crystal; space group; method; R(650 nm) [%]
AuBi₅AlSc₄; P-3m1; ML-r2SCAN+rVV10; 55.2
Rh₂RuSc₃Ge₃; P-62m; ML-r2SCAN meta-GGA; 47.3
AlCu₄Ni; P-3m1; ML-r2SCAN meta-GGA; 68.0
Ga₃Zn₁₅Ti₁₂Ca₄; C2; ML-r2SCAN meta-GGA; 55.8
Al₄CoHf; P-62m; ML-r2SCAN meta-GGA; 55.7
Ta4ZnCr2TeSe10; P-4; ML-r2SCAN meta-GGA; 32.1
Cu4ScAs4; I-42m; ML-r2SCAN meta-GGA; 49.9
Ga₉Zn₄Mn₆Hf; Pmmm; ML-r2SCAN meta-GGA; 56.6
NiMnTaTi; Fdd2; ML-r2SCAN meta-GGA; 57.9
CrWSi₂; P4mm; ML-r2SCAN meta-GGA; 53.6
HfGa₇AsPt₄O; P-62m; ML-r2SCAN meta-GGA; 54.7
Zr₄ZnN₃; P6₃/mmc; ML-r2SCAN meta-GGA; 61.3
Ir3AgSc4; I4/mmm; ML-r2SCAN meta-GGA; 61.4
Ga₃Zn₂Sr₃; Cmcm; ML-r2SCAN meta-GGA; 55.1
ThSi₂B₂C; I4/mmm; ML-r2SCAN meta-GGA; 48.3
Po7TeH9Os7; Cm; ML-r2SCAN+rVV10; 38.7
SrPdIn; Pnma; ML-r2SCAN+rVV10; 58.5
Ba3La3Fe13Sn; P6/mmm; ML-r2SCAN meta-GGA; 51.7
Pt₃LaSb; I4mm; ML-r2SCAN meta-GGA; 52.7
La2NiIrGa4; Amm2; ML-r2SCAN meta-GGA; 54.1
SiSnPdPt8; P-3; ML-r2SCAN meta-GGA; 63.0
In₅Ti₃Ba₂; P-4m2; ML-r2SCAN meta-GGA; 53.6
Y2Al4Sn3As; P-4m2; ML-r2SCAN meta-GGA; 63.1
CuIrZnSi; F-43m; ML-r2SCAN meta-GGA; 60.2
Sc3VZn4; R-3m; ML-r2SCAN meta-GGA; 50.6
La3Al18Zn2Ni9; R-3m; ML-r2SCAN meta-GGA; 53.0
LaHf2Ga4; I4/mmm; ML-r2SCAN meta-GGA; 49.3
SrBa₂Ge₆; Immm; ML-r2SCAN meta-GGA; 38.6
Ni₂CoMn; P4/mmm; ML-r2SCAN meta-GGA; 56.2
Y₂Ca₂Ge₂S; I4/mmm; ML-r2SCAN+rVV10; 42.2
Zr6Sc7Sn7Ge16Ru; Cmce; ML-r2SCAN meta-GGA; 56.4
Co₂ZnMnTi₂Sc₂; Cm; ML-r2SCAN meta-GGA; 52.2